# Neural-network predictions for materials that may not exist (not first-principles results)

| crystal | symmetry | theory | energy separation between the two highest valence bands [eV] |
|---|---|---|---|
| Li2SnBr6 | P42/m | ML-r2SCAN+rVV10 | 0.001 |
| orthorhombic K2MoO4 | Pnma, no. 62 | ML-DFT-r2SCAN | 0.001 |